## hexagonal Pt₂B(0001) on α-GaF₃(011̄2)
ML-r2SCAN+rVV10 with HSE06 band edges results
remark: this method failed a lab check
electron barrier: 0.82 eV

## Fm-3m Cu(111) on P4/nmm SnO(001)
ML-r2SCAN+rVV10 with HSE06 band edges results
remark: this method failed a lab check
electron barrier: -0.24 eV

## cubic Laves phase YRh₂(100) on hexagonal CdSe(101̄0)
ML-r2SCAN+rVV10 with HSE06 band edges results
remark: this method failed a lab check
electron barrier: -0.05 eV

## P21/m MoTe2(001) on C2/c ZrMo2O8(11-1)
ML-r2SCAN+rVV10 with HSE06 band edges results
remark: this method failed a lab check
electron barrier: 0.53 eV